Predictions of a model fitted to DFT for materials that may not exist (not calculations)

compound  symmetry  system  functional  remark  result
MgSiP₂  Pna2₁  substitutional Ni on the Mg site  ML-r²SCAN with HSE06 band edges  further charges may be stable  transition level above valence band (0/-1) 1.46 eV
film of a-Ti₀.₆Ga₀.₄O₁.₈ on 4H-SiC  -  -  ML-r²SCAN with hybrid band edges  a learned potential made the glass; this method failed a lab check  electron barrier -0.07 eV
Sn₂GaTi₅  I4/mmm  -  ML-r²SCAN  -  bulk modulus 116 GPa
schafarzikite-type MgSb₂O₄  -  substitutional Zn on the Mg site, at the defect's most favorable μ limit  ML-r²SCAN with HSE06 band edges  further charges may be stable  formation energy with Fermi level in mid gap 0.18 eV
Ru₂Tc₂Fe₂Ti₃Hf₃  P1  -  ML-r²SCAN  -  formation energy -0.49 eV per atom
Sc3Ti2Ge4N11  P4bm  -  ML-HSE  -  predicted band gap 2.71 eV
C₁₄H₈Br₂  P2₁  -  ML-HSE  -  predicted band gap 3.41 eV
CoFe₁₆Al₇S₃₂  P1  -  ML-r²SCAN  -  phonon-limited resistivity at 300 K 157 μΩ cm